Estimates, from a fitted model

ML-estimated bandgap [electron volts]
trigonal La6S14Sn2Sr (P3) is 2.32
K2.03Zn1.04Ge0.66Si0.31SeO3 is 3.56
Ag2S4SnTl2 is 1.89
monoclinic CeO4RbSi (P2_1/m) is 3.86
CuBiSe0.85S0.15O is 0.82
Rb3YCl6 is 6.67
InV(HfO4)2 is 3.35
Rb2Mo3WO13 is 2.97
In5Te6 is 0.36
Si0.3O0.7 is 8.57
AgAlHg2Se4 is 0.97
S6Sc3Y is 1.94
Rb0.92Cs0.08AuI3 is 1.09
hexagonal Cd0.9352Bi0.0682S0.0997Se0.8969 (P6_3mc) is 1.66
Ti0.97Gd0.03O2 is 3.25
Fe3O7SmSr is 1.90
CuGa0.59Cr0.41O2 is 2.88
Be2.8Cd0.2Sb2 is 0.60
Ba3K2O14P4 is 6.56
CdIn0.08Al1.92S4 is 3.81
K2Ge0.2Si0.8As2 is 1.46
Ge3IrP3 is 1.30
CrGd2InO6 is 3.12
Rb2BaP2S6 is 4.09
monoclinic Pr3AsS5F0.06Br1.94 (Cc) is 2.49
CaO6SeTi is 3.47
Ba0.2Hg0.8Se is 1.17
Cr0.29Pr0.71SeI is 1.07
K3NaGe3Se8 is 2.29
NaB3Se5 is 2.72
CeS0.8O0.2F is 2.10
Li27MnN9SrTe3 is 1.95